- amorphous Sb85Si15 oxide: ML-r²SCAN+rVV10 (remark: a learned potential made the glass) Young's modulus 69 GPa
- non-crystalline Ni₆₇Bi₂₇Si₆: ML-DFT-r2SCAN (remark: a learned potential made the glass; the modulus is about 15% above a fully relaxed glass's) Young's modulus 61 GPa
- 78PbO·22Al₂O₃ glass: ML-r²SCAN+rVV10 (remark: a learned potential made the glass) Young's modulus 43 GPa
- As₁₄Te₆₀Se₂₆ glass: ML-r²SCAN+rVV10 (remark: a learned potential made the glass) Young's modulus 18 GPa
- non-crystalline Fe₇₈Sn₁₇C₅: ML-DFT-r2SCAN (remark: a learned potential made the glass; the modulus is about 15% above a fully relaxed glass's) Young's modulus 110 GPa
- non-crystalline Co₈₁Hf₁₀P₉: ML-DFT-r2SCAN (remark: a learned potential made the glass; the modulus is about 15% above a fully relaxed glass's) Young's modulus 155 GPa
- 71.5SiO₂·21.2Al₂O₃·7.3CaO glass: ML-r²SCAN+rVV10 (remark: a learned potential made the glass) Young's modulus 79 GPa
- 72SiO₂·19CaO·9GeO₂ glass: ML-r²SCAN+rVV10 (remark: a learned potential made the glass) Young's modulus 64 GPa
- Y₀.₆₃B₀.₃₇O₁.₀₁₈N₀.₃₂₁ glass: ML-r²SCAN+rVV10 (remark: a learned potential made the glass) Young's modulus 99 GPa
- amorphous Mg39Al26Sb21Zr14 oxynitride with 50% N: ML-r²SCAN+rVV10 (remark: a learned potential made the glass) Young's modulus 129 GPa
- 72.4Y₂O₃·27.6SiO₂ glass: ML-r²SCAN+rVV10 (remark: a learned potential made the glass) Young's modulus 108 GPa
- 57SiO₂·25BaO·18ZrO₂ glass: ML-r²SCAN+rVV10 (remark: a learned potential made the glass) Young's modulus 63 GPa
- amorphous W45Al31Ni11Mo13: ML-DFT-r2SCAN (remark: a learned potential made the glass; the modulus is about 15% above a fully relaxed glass's) Young's modulus 185 GPa
- 56HfO₂·30SiO₂·14TiO₂ glass: ML-r²SCAN+rVV10 (remark: a learned potential made the glass) Young's modulus 111 GPa
- amorphous N93B7 oxynitride with 79% N: ML-r²SCAN+rVV10 (remark: a learned potential made the glass) Young's modulus 39 GPa
- amorphous Al37Si34B29 oxynitride with 20% N: ML-r²SCAN+rVV10 (remark: a learned potential made the glass) Young's modulus 102 GPa